CaBeAsP (space group P$\bar{1}$, No. 2) / ML-DFT (r2SCAN) / highest LO phonon frequency at Γ 577 cm^-1
LiMnGe$_{2}$O$_{6}$ (space group C2/c, No. 15) / ML-hybrid DFT (HSE06) / predicted minimum direct energy gap 3.16 eV